Estimates from a network trained on simulations for materials that may not exist (not first-principles results).

At the ML-DFT-r2SCAN level, non-crystalline As-In-Te (28 at.% In and 28 at.% Te, balance As) (remark: a learned potential made the glass) shows a zero-frequency dielectric constant of 23.

At the ML-DFT-HSE06 level, germanium carbide (#164) shows an estimated bandgap of 1.5 eV.

At the ML-DFT-r2SCAN level, YCo8Fe4 (#139) shows a formation energy from the elements of -0.1 eV atom⁻¹.

According to ML-DFT-r2SCAN, Al and Ir on each other's sites in Ir2Al9 (#14) (charge: 0) has a formation energy of a close antisite pair of 2.4 eV.